Rough figures, taken from calculations and perturbed at random

approximate HSE gives Ga on Zn's site next to a vacancy of O in wurtzite ZnO (space group P63mc) a binding energy (Ga<sub>Zn</sub><sup>+1</sup> + Vac<sub>O</sub><sup>0</sup> → (Ga<sub>Zn</sub>–Vac<sub>O</sub>)<sup>+1</sup>, > 0 is attractive) of -0.39 eV.
approximate HSE predicts that the F<sub>i</sub>–Lu<sub>Hf</sub> complex in monoclinic hafnium(IV) oxide (space group P2<sub>1</sub>/c) (remark: Lu_Hf–F_i(+1) can rearrange into a lower defect; the host may rearrange around Lu_Hf–F_i(+1); a lower state of Lu_Hf–F_i(+1) may be missing; Lu_Hf–F_i(0) can rearrange into a lower defect; the host may rearrange around Lu_Hf–F_i(0); Lu_Hf–F_i can rearrange into a lower defect) has a charge-state transition level (+1/0) referenced to the VBM of 0.24 eV.
approximate HSE predicts that the Zn<sub>Al</sub>–N<sub>O</sub> complex in α-aluminum(III) oxide (space group R-3c) has a binding energy (N<sub>O</sub><sup>0</sup> + Zn<sub>Al</sub><sup>-1</sup> → (N<sub>O</sub>–Zn<sub>Al</sub>)<sup>-1</sup>, > 0 is attractive) of 0.15 eV.
approximate HSE predicts that C on O's site next to interstitial F in α-quartz SiO2 (space group P3221) (remark: C_O–F_i can rearrange into a lower defect; F_i can rearrange into a lower defect) has a binding energy (C<sub>O</sub><sup>0</sup> + F<sub>i</sub><sup>-1</sup> → (C<sub>O</sub>–F<sub>i</sub>)<sup>-1</sup>, > 0 is attractive) of 1.14 eV.
approximate HSE predicts that P on Ge's site next to Sb on Si's site in zinc-blende SiGe (space group F-43m) (an ordered alloy) has a binding energy (P<sub>Ge</sub><sup>+1</sup> + Sb<sub>Si</sub><sup>+1</sup> + e⁻ → (P<sub>Ge</sub>–Sb<sub>Si</sub>)<sup>+1</sup>, > 0 is attractive) of -0.13 eV.
approximate HSE gives the N<sub>O</sub>–Ge<sub>La</sub> complex in A-lanthanum sesquioxide (remark: the host may rearrange around N_O(+2)) a binding energy (Ge<sub>La</sub><sup>+1</sup> + N<sub>O</sub><sup>+2</sup> → (Ge<sub>La</sub>–N<sub>O</sub>)<sup>+3</sup>, > 0 is attractive) of 1.25 eV.
approximate HSE gives the Si<sub>N</sub>–Mg<sub>Si</sub> complex in β-trisilicon tetranitride a binding energy (Mg<sub>Si</sub><sup>0</sup> + Si<sub>N</sub><sup>+2</sup> + h⁺ → (Mg<sub>Si</sub>–Si<sub>N</sub>)<sup>+3</sup>, > 0 is attractive) of 9.31 eV.
approximate HSE gives the O<sub>C</sub>–Al<sub>Si</sub> complex in 3C-carborundum (space group F-43m) (remark: Al_Si(0) may not be converged) a binding energy (neutral pair from neutral constituents, > 0 is attractive) of 3.13 eV.